Estimated by a model fitted to DFT

We ran estimated r2SCAN+rVV10 on WC-type zirconium monotelluride (11-20) on top of tetragonal titanium trialuminide (001) and found that its ideal work of separation is 2.37 J/m2.
We ran estimated r2SCAN+rVV10 on monoclinic lanthanum oxyorthosilicate (100) on top of rhombohedral barium hexafluorostannate (10-10) and found that its ideal work of separation is 0.47 J/m2.
When monoclinic molybdenum dioxide (100) on top of face-centered cubic platinum (111) is calculated with estimated r2SCAN+rVV10, the ideal work of separation is 2.09 J/m2.
When Cmcm TaB(001) on P63/mmc Re(10-11) is calculated with estimated r2SCAN+rVV10, the ideal work of separation is 5.77 J/m2.
We ran estimated r2SCAN+rVV10 on cubic copper(I) iodide (111)A on top of orthorhombic thorium disulfide (001) and found that its ideal work of separation is 0.73 J/m2.
When cubic cesium auride (110) on top of tetragonal Cu2HgSiTe4 (110) is calculated with estimated r2SCAN+rVV10, the ideal work of separation is 0.67 J/m2.
When R-3m AgScO2(01-12) on P213 FeSi(100) is calculated with estimated r2SCAN+rVV10, the ideal work of separation is 1.94 J/m2.
When cubic MgAu (111) on top of hexagonal Hf5Ge3 (10-11) is calculated with estimated r2SCAN+rVV10, the ideal work of separation is 2.8 J/m2.
When Pm-3m HoRh(100) on Pm-3m YMg(110) is calculated with estimated r2SCAN+rVV10, the ideal work of separation is 3.32 J/m2.
We ran estimated r2SCAN+rVV10 on silicon carbide (110) (F-43m) on top of pyrochlore lutetium stannate (110) and found that its ideal work of separation is 1.7 J/m2.
When orthorhombic Pd3Te2 (021) on top of orthorhombic IrGe (001) is calculated with estimated r2SCAN+rVV10, the ideal work of separation is 2.13 J/m2.
When scandium (0001) deposited on lanthanum aluminate (11−20) (rhombohedral perovskite structure) is calculated with estimated r2SCAN+rVV10 (remark: this method failed a lab check: a work of adhesion's change between two substrates), the ideal work of separation is 2.49 J/m2.